# Machine-learning estimates (not calculations)

| Compound | Symmetry | System | Method | Ionization energy [eV] |
|---|---|---|---|---|
| CoGa2Se4(100) | I-4, No. 82 | from the bulk band edges | ML-hybrid DFT (HSE06) | 6.9 |
| Sr3Nb8Ni9O32(210) | P222_1, No. 17 | from the bulk band edges | ML-hybrid DFT (HSE06) | 6.9 |